* PdCu3/O-terminated diamond(100) Schottky junction: ML-r2SCAN with HSE06 band edges (remark: this method failed a lab check) electron barrier 3.15 eV
* Y2In/GaN(000-1) Schottky junction: ML-r2SCAN with HSE06 band edges (remark: this method failed a lab check) electron barrier 0.55 eV
* Zr2Pd/diamond(100) Schottky junction: ML-r2SCAN with HSE06 band edges (remark: this method failed a lab check) electron barrier 3.92 eV
* Zr3In/CdTe(110) Schottky junction: ML-r2SCAN with HSE06 band edges (remark: this method failed a lab check) electron barrier -0.04 eV
* VNi2Ga on O-terminated diamond(111): ML-r2SCAN with HSE06 band edges (remark: this method failed a lab check) electron barrier 3.42 eV
* CaAg on InP(001): ML-r2SCAN with HSE06 band edges (remark: this method failed a lab check) electron barrier -0.07 eV
* ZrNi on GaN(0001): ML-r2SCAN with HSE06 band edges (remark: this method failed a lab check) electron barrier 0.68 eV
* MoAl5 on Ge(001): ML-r2SCAN with HSE06 band edges (remark: this method failed a lab check) electron barrier 0.53 eV
* Ni2B/InGaP2(001) Schottky junction: ML-r2SCAN with HSE06 band edges (remark: this method failed a lab check) electron barrier 0.88 eV
* Ru2Si/ZnO(10-10) Schottky junction: ML-r2SCAN with HSE06 band edges (remark: this method failed a lab check) electron barrier -0.12 eV
* ScNiSi/AlGaSb2(110) Schottky junction: ML-r2SCAN with HSE06 band edges (remark: this method failed a lab check) electron barrier 0.33 eV
* PdGa on N-terminated diamond(111): ML-r2SCAN with HSE06 band edges (remark: this method failed a lab check) electron barrier 0.61 eV
* Ni2Ga3 on c-BN(110): ML-r2SCAN with HSE06 band edges (remark: this method failed a lab check) electron barrier 2.56 eV
* RhSb on InGaAs2(001): ML-r2SCAN with HSE06 band edges (remark: this method failed a lab check) electron barrier 0.04 eV
* NiAs on Ga2AsP(110): ML-r2SCAN with HSE06 band edges (remark: this method failed a lab check) electron barrier 1.10 eV
* WSi2/F-terminated diamond(100) Schottky junction: ML-r2SCAN with HSE06 band edges (remark: this method failed a lab check) electron barrier 1.79 eV
* Sc2Pt/Si(111) Schottky junction: ML-r2SCAN with HSE06 band edges (remark: this method failed a lab check) electron barrier 0.24 eV
* ErPt2/4H-SiC(0001) Schottky junction: ML-r2SCAN with HSE06 band edges (remark: this method failed a lab check; 4f levels left out) electron barrier 1.65 eV
* RuGa/GaN(10-10) Schottky junction: ML-r2SCAN with HSE06 band edges (remark: this method failed a lab check) electron barrier 1.25 eV
* PtPb4/GaN(10-10) Schottky junction: ML-r2SCAN with HSE06 band edges (remark: this method failed a lab check) electron barrier 1.28 eV
* ScAs on diamond(110): ML-r2SCAN with HSE06 band edges (remark: this method failed a lab check) electron barrier 4.17 eV
* Y2Au on ZnO(0001): ML-r2SCAN with HSE06 band edges (remark: this method failed a lab check) electron barrier -0.20 eV
* PtAl2/F-terminated diamond(111) Schottky junction: ML-r2SCAN with HSE06 band edges (remark: this method failed a lab check) electron barrier 0.53 eV
* MnSi/GaSb(100) Schottky junction: ML-r2SCAN with HSE06 band edges (remark: this method failed a lab check) electron barrier 0.36 eV